Estimated by a model fitted to DFT

Calculations on fcc Au(100) on a cubic BaNbO₃(110) substrate with estimated r²SCAN+rVV10 yield an ideal work of separation of 1.42 J/m2.
Calculations on tetragonal FeNi(001) on a β-Ta₂N(11-2-1) substrate with estimated r²SCAN+rVV10 yield an ideal work of separation of 4.26 J/m2.
With estimated r²SCAN+rVV10, we obtain for orthorhombic Ti₃B₄(001) on an orthorhombic RuSb₂(110) substrate (remark: this method failed a lab check: work of separation) an ideal work of separation of 2.51 J/m2.
Calculations on hexagonal SrPd₅(10-10) on a tetragonal SrMoO₄(101) substrate with estimated r²SCAN+rVV10 (remark: this method failed a lab check: work of separation) yield an ideal work of separation of 0.85 J/m2.
Calculations on the 4H-structured SiC(11−20)/Zn(0001) interface with estimated r²SCAN+rVV10 (remark: this method failed its lab check) yield an ideal work of separation of 1.71 J/m2.
Calculations on fcc Co(110) on a tetragonal RbAgO(101) substrate with estimated r²SCAN+rVV10 (remark: this method failed a lab check: work of separation) yield an ideal work of separation of 1.27 J/m2.
Calculations on cubic CdS(111)B on an orthorhombic BiF₃(101) substrate with estimated r²SCAN+rVV10 yield an ideal work of separation of 0.61 J/m2.
With estimated r²SCAN+rVV10, we obtain for cubic LaPt₂(100) on an orthorhombic InS(100) substrate (remark: this method failed a lab check: work of separation) an ideal work of separation of 2.1 J/m2.
With estimated r²SCAN+rVV10, we obtain for cubic LaH₂(111) on a hexagonal ScB₂(11-20) substrate an ideal work of separation of 2.01 J/m2.
Calculations on 1T-PtTe₂(0001) on a bcc V(100) substrate with estimated r²SCAN+rVV10 yield an ideal work of separation of 2.18 J/m2.
With estimated r²SCAN+rVV10, we obtain for Fm-3m LiBr(110) on Cmcm Sr2Ta2O7(010) an ideal work of separation of 0.67 J/m2.
With estimated r²SCAN+rVV10, we obtain for tetragonal Hf₂Si(001) on a cubic PbTe(100) substrate (remark: this method failed a lab check: work of separation) an ideal work of separation of 2.39 J/m2.
Calculations on CsCl-type NdZn(110) on a cubic PbTe(110) substrate with estimated r²SCAN+rVV10 (remark: this method failed a lab check: work of separation) yield an ideal work of separation of 1.39 J/m2.
With estimated r²SCAN+rVV10, we obtain for monoclinic MgWO₄(110) on a half-Heusler LiAlSi(110) substrate an ideal work of separation of 0.84 J/m2.
With estimated r²SCAN+rVV10, we obtain for tetragonal AlInP₂(001) [zincblende (100)] on a cubic IrP₃(100) substrate an ideal work of separation of 1.35 J/m2.
With estimated r²SCAN+rVV10, we obtain for body-centered tetragonal In(101) on a bcc V(100) substrate an ideal work of separation of 2.88 J/m2.